These calculated values have been blurred a little, so none is exact

Compound	Symmetry	Case	Theory	Association energy for Be_Si(-2) + Ti_Si(0) → Be_Si–Ti_Si(-2) [eV]
4H-SiC	P63mc	Ti occupying one Si site directly beside a single Be atom replacing Si	approximate HSE06	0.37